# Approximate values from a learned model for real and hypothetical materials

* ErGa2 contact on β-Ga2O3(100): ML-r2SCAN with HSE06 band edges (remark: this method failed a lab check; 4f levels left out) n-type Schottky barrier 0.0 eV
* Pt5Co4Si (R-3m): ML-DFT (r2SCAN) compression modulus 230 GPa
* Li2CdPuCl8 (P2/m): ML-r2SCAN+rVV10 mh* 3.1 m_0
* single-layer GaS in contact with MoSi2(110): ML-r2SCAN+rVV10 unrelaxed work of separation W_sep 0.6 J m⁻²
* Hf4O6(OH)4·H2O (Cc): ML-DFT (r2SCAN) ion-clamped dielectric constant (r²SCAN) 3.7
* Ga4Ti4Sb3NbO24 (Pm), (110) surface: ML-r2SCAN+rVV10 surface formation energy 1.3 J m⁻²
* SrMgCl2F2 (P4mm): ML-DFT (r2SCAN) mh* 3.1 m_0
* melt-quenched amorphous Al0.74Nb0.17Hf0.09O1.71: ML-DFT (r2SCAN) (remark: a learned potential made the glass) dielectric constant κ (static) 12
* Co (Fm-3m), dilute In solute: ML-DFT (r2SCAN) heat of solution with respect to the pure elemental solute 1.0 eV
* Hf3MoRuO8 (Amm2): ML-DFT (r2SCAN) elastic shear modulus 89 GPa
* Hf7Fe17Ge8 (Fm-3m): ML-DFT (r2SCAN) elastic shear modulus 82 GPa
* Bi5AgS8 (F-43m): ML-r2SCAN+rVV10 CBM effective mass 0.5 m_0
* melt-quenched amorphous Ge0.47Ga0.38S0.1Te0.05: ML-r2SCAN with HSE06's shift (remark: a learned potential made the glass; this method failed a lab check) estimated Tauc-plot optical bandgap 0.7 eV
* melt-quenched amorphous S0.66Ge0.25Si0.09: ML-hybrid DFT (HSE06) (remark: a learned potential made the glass) estimated energy gap excluding band tails 3.1 eV
* Rb2ZnSiTe2Se2 (Fmm2): ML-r2SCANh ΔEf -0.9 eV atom⁻¹
* a-HfO2 with a crystalline Nb3TaC4 overlayer, with 2 interfacial O atoms per nm²: ML-DFT (r2SCAN) (remark: a learned potential made the glass; this method failed a lab check) EWF 4.9 eV
* film of trigonal CaCd2P2(0001) on orthorhombic CaSc2O4(100): ML-r2SCAN+rVV10 (remark: this method failed a lab check) W_sep 0.9 J m⁻²
* BiTiSbO6 (P312): ML-DFT (r2SCAN) (remark: without LO-TO splitting) highest Γ-point phonon frequency 688 cm^-1
* HoBi2O4Br (P4/mmm), (102) slab, from the bulk band edges: ML-hybrid DFT (HSE06) (remark: 4f levels left out) VBM depth below vacuum 6.3 eV
* AlAsP (P content 18.75%)/InAlAs (In content 25%), strained to Ge (110): ML-HSE06 + spin-orbit coupling (remark: this method failed a lab check) CBO (In0.25Al0.75As relative to AlAs0.8125P0.1875) 0.0 eV
* a-Al2O3 with a crystalline Ti3ScN4 overlayer: ML-DFT (r2SCAN) (remark: a learned potential made the glass) unrelaxed work of separation 1.2 J m⁻²
* AgMg(110) on TiO2(110) (rutile structure): ML-r2SCAN+rVV10 with HSE06 band edges n-type Schottky barrier 0.4 eV
* Zn3MnS4 (P2/c): ML-hybrid DFT (HSE06) estimated bandgap energy 3.2 eV
* ZrRh3 on AlN(000-1): ML-r2SCAN with HSE06 band edges (remark: this method failed a lab check) n-type Schottky barrier 2.5 eV